# Values estimated by a neural network (not simulated directly)

Ga-Au-Bi compound Ga6AuBi (space group P4/mmm, No. 123)
functional: ML-r2SCAN meta-GGA
bulk modulus: 60 GPa

Ta-Nb-Pd compound Ta2NbPd3 (space group Pmma, No. 51)
functional: ML-r2SCAN meta-GGA
bulk modulus: 221 GPa

Li-Ga-Pb compound Li2GaPb (space group F-43m, No. 216)
functional: ML-r2SCAN meta-GGA
bulk modulus: 39 GPa

potassium copper bromide (K2CuBr4) (space group P42/mnm, No. 136)
functional: ML-r2SCAN+U
bulk modulus: 15 GPa

titanium vanadium nitride (Ti4VN5) (space group P63/mmc, No. 194)
functional: ML-r2SCAN meta-GGA
bulk modulus: 285 GPa

C8H9N5O2S (space group P-1)
functional: ML-r2SCAN+rVV10
bulk modulus: 14 GPa

La-Mg-Ag compound La4MgAg3 (space group Pmmm, No. 47)
functional: ML-r2SCAN meta-GGA
bulk modulus: 47 GPa

sodium manganese dioxide (space group C2/m, No. 12)
functional: ML-r2SCAN meta-GGA
bulk modulus: 105 GPa

magnesium tantalum nitride (MgTaN2) (space group R3m, No. 160)
functional: ML-r2SCAN meta-GGA
bulk modulus: 235 GPa

magnesium aluminum cadmium sulfide (Mg2Al2Cd3S8) (space group R-3m, No. 166)
functional: ML-r2SCAN meta-GGA
bulk modulus: 45 GPa

calcium silver gold nitride (Ca6Ag2AuN) (space group P21/c, No. 14)
functional: ML-GGA-PBEsol
bulk modulus: 42 GPa

cobalt scandium fluoride (CoScF5) (space group C2/c, No. 15)
functional: ML-r2SCAN+U
bulk modulus: 102 GPa

C12H36AgMnCl12N4 (space group P-1, No. 2)
functional: ML-r2SCAN+rVV10
bulk modulus: 15 GPa

AlV6ZnSi2C2 (space group Fm-3m, No. 225)
functional: ML-r2SCAN meta-GGA
bulk modulus: 195 GPa

erbium lithium carbide (Er2Li2C3) (space group C2/m, No. 12)
functional: ML-r2SCAN meta-GGA
bulk modulus: 86 GPa

Cd-Ga compound Cd3Ga (space group Fm-3m, No. 225)
functional: ML-r2SCAN meta-GGA
bulk modulus: 52 GPa

PbMnGeO4 (space group Pnma, No. 62)
functional: ML-r2SCAN+U
bulk modulus: 76 GPa

barium tantalum oxide (Ba5Ta4O15) (space group P-1, No. 2)
functional: ML-r2SCAN meta-GGA
bulk modulus: 114 GPa

Al38VN39 (space group P31m)
functional: ML-r2SCAN meta-GGA
bulk modulus: 210 GPa

gallium molybdenum oxide (Ga2MoO5) (space group C2/m, No. 12)
functional: ML-r2SCAN meta-GGA
bulk modulus: 164 GPa

scandium monoselenide (space group P63/mmc, No. 194)
functional: ML-GGA-PBEsol
bulk modulus: 92 GPa

Mn-Rh-Al compound MnRh6Al5 (space group Cmmm, No. 65)
functional: ML-r2SCAN meta-GGA
bulk modulus: 210 GPa

Zr-Pd-Pt compound ZrPdPt2 (space group P-1, No. 2)
functional: ML-GGA-PBEsol
bulk modulus: 226 GPa

La18Cu2Te4As6Se9 (space group I4/mmm, No. 139)
functional: ML-r2SCAN+rVV10
bulk modulus: 68 GPa